Estimates, from a fitted model

Columns: ML-estimated energy gap [eV]; ML-estimated enthalpy of formation [eV per atom]
Sc1.88Tl0.12MnSe4 | 1.68 -1.5
BaGeK2Se4 | 2.77 -1.4
BaK2S4Si | 4.23 -1.7
In4S9Sr3 | 2.69 -1.4
Zn0.8Ga0.2P0.1S0.9 | 2.92 -1.0
HfHo2Se5 | 0.81 -1.9
BCsMgO3 | 6.04 -2.7
Mn0.2Mg2.8N2 (Ia-3) | 2.55 -0.9